Estimates for ideal, clean interfaces

P63/mmc Zr(0001) on F-43m ZnSe(110) by ML-r2SCAN+rVV10 (remark: this method failed a lab check: work of separation) => work of separation 2.33 J m⁻²
rock-salt HoS(100) covered by tetragonal ZrH2(112) by ML-r2SCAN+rVV10 => work of separation 1.45 J m⁻²
P6/mmm YCu5(11-21) on Fm-3m ErAs(100) by ML-r2SCAN+rVV10 => work of separation 1.99 J m⁻²
hcp Os(10-11) covered by rhombohedral Y2C(10-14) by ML-r2SCAN+rVV10 => work of separation 3.42 J m⁻²
cubic V3Si(100) covered by C15 HfMo2(100) by ML-r2SCAN+rVV10 => work of separation 5.13 J m⁻²
cubic Mg2Ge(111) covered by hexagonal Sr(10-11) by ML-r2SCAN+rVV10 (remark: this method failed a lab check: work of separation) => work of separation 0.94 J m⁻²
hexagonal AlN(10-10) covered by tetragonal TaP(101) by ML-r2SCAN+rVV10 (remark: this method failed a lab check: work of separation) => work of separation 1.88 J m⁻²
spinel Co3O4(100) covered by fcc Pd(100) by ML-r2SCAN+rVV10 (remark: this method failed a lab check: work of separation) => work of separation 2.47 J m⁻²
Cmmm Ta5B6(010) on P6/mmm AlB2(10-11) by ML-r2SCAN+rVV10 => work of separation 3.42 J m⁻²
cubic Ca3SnO(110) covered by trigonal Li2ZrF6(10-10) by ML-r2SCAN+rVV10 => work of separation 0.54 J m⁻²
cubic ZnSe2(100) covered by orthorhombic BaPd(010) by ML-r2SCAN+rVV10 (remark: this method failed a lab check: work of separation) => work of separation 2.94 J m⁻²
Cd(0001) coating on GaN(10−10) (wurtzite type) by ML-r2SCAN+rVV10 (remark: this method failed its lab check) => work of separation 1 J m⁻²
orthorhombic Ir2Si(001) covered by monoclinic TiO(20-1) by ML-r2SCAN+rVV10 => work of separation 3.39 J m⁻²
orthorhombic Cu2GeTe3(121) covered by C15 YPt2(111) by ML-r2SCAN+rVV10 => work of separation 2.57 J m⁻²
Fd-3m C(110) on Pnma YF3(101) by ML-r2SCAN+rVV10 => work of separation 0.36 J m⁻²
cubic YPd3(100) covered by orthorhombic PtGe(001) by ML-r2SCAN+rVV10 => work of separation 3.04 J m⁻²